Surrogate-model predictions

We ran ML-predicted r2SCAN+rVV10 on rhombohedral Ge4As2Te7(0001) covered by cubic MgS(100) and found that its ideal work of separation is 0.3 J/m2. We ran ML-predicted r2SCAN+rVV10 on cubic TiPtGe(100) covered by PbFCl-type BaHCl(001) and found that its ideal work of separation is 0.9 J/m2. When monoclinic Y2GeO5(10-1) covered by monoclinic ScNbO4(11-1) is calculated with ML-predicted r2SCAN+rVV10, the ideal work of separation is 1.5 J/m2. We ran ML-predicted r2SCAN+rVV10 on orthorhombic ZrPtGe(100) covered by hexagonal Mg(0001) and found that its ideal work of separation is 2.2 J/m2. When tetragonal Ca4As2O(001) covered by half-Heusler YNiSb(110) is calculated with ML-predicted r2SCAN+rVV10, the ideal work of separation is 1 J/m2. When cubic Rb2S(111) covered by fcc Cu(110) is calculated with ML-predicted r2SCAN+rVV10 (remark: this method failed a lab check: work of separation), the ideal work of separation is 0.5 J/m2. We ran ML-predicted r2SCAN+rVV10 on Pa-3 PtP2(100) on Pm-3m KTaO3(100) and found that its ideal work of separation is 0.5 J/m2. We ran ML-predicted r2SCAN+rVV10 on zinc-blende AlSb(111)B covered by corundum-type Mg4Nb2O9(0001) and found that its ideal work of separation is 1.4 J/m2. When orthorhombic Sr2Si(100) covered by orthorhombic MgGeN2(100) is calculated with ML-predicted r2SCAN+rVV10, the ideal work of separation is 1.6 J/m2. We ran ML-predicted r2SCAN+rVV10 on cubic MgTe2(100) covered by rhombohedral Y2C(10-14) (remark: this method failed a lab check: work of separation) and found that its ideal work of separation is 2.1 J/m2. When tetragonal Ca4Sb2O(001) covered by hexagonal Ru(10-11) is calculated with ML-predicted r2SCAN+rVV10 (remark: this method failed a lab check: work of separation), the ideal work of separation is 2 J/m2. When fcc Cu(110) covered by cubic AuZn(110) is calculated with ML-predicted r2SCAN+rVV10, the ideal work of separation is 2.9 J/m2.